Learned estimates of DFT results for real and hypothetical materials (not simulated directly)

According to ML-BEEF-vdW, on RPBE's structures, a BaPd4Zn2(021) slab (Cmmm) has an OH adsorption energy (BEEF-vdW) of -0.69 eV.

According to an ML model of the study of adsorption in HSE06 (starting from r2SCAN's structures), the (031) surface of Hf2Sn (Pnma) has a HSE06 adsorption energy of S of -3.52 eV.

According to ML-r²SCAN, a Li3Y3HfS8(20-25) slab (R-3m) has a r2SCAN Ead(H2O) of -0.96 eV.

According to ML-RPBE, a Nb22NiP15(0001) slab (P-3m1) has a RPBE adsorption energy of Cl of -1.88 eV.

At the ML-RPBE level, an antifluorite Ca2Ge(110) slab shows a RPBE adsorption energy of H of -0.01 eV.

According to ML-BEEF-vdW, on RPBE's structures, a La5ZnGa4(112) slab (P4/mmm) has an adsorption energy ΔE_H calculated with the BEEF-vdW functional of -0.56 eV.

According to ML-r²SCAN, the (0001) surface of Ti5CAg4 (R-3m) has an adsorption energy E_ads of H at the r2SCAN level of 0.09 eV.

At the ML model of the study of adsorption in HSE06+D4 (starting from r2SCAN's structures) level, a ScV3O9(101) slab (C2/c) shows an energy of adsorption of OH from the D4-corrected HSE06 hybrid functional of 1.83 eV.

At the ML-RPBE level, a Mn2CuSiIr4(100) slab (Amm2) shows a RPBE adsorption energy of S of -1.76 eV.

According to an ML model of the study of adsorption in HSE06 (starting from r2SCAN's structures), the (111) surface of Rh3Pd (Pm-3m) has a HSE06 adsorption energy of H of -0.73 eV.

According to an ML model of the study of adsorption in HSE06 (starting from r2SCAN's structures), a PrIrAg6(102) slab (P4/mmm) has a HSE06 adsorption energy of O of 0.03 eV.

According to an ML model of the study of adsorption in HSE06+D4 (starting from r2SCAN's structures), a Na2MgSc4Si8O24(131) slab (C2/m) has a ΔE_F* (HSE06+D4) of 0.58 eV.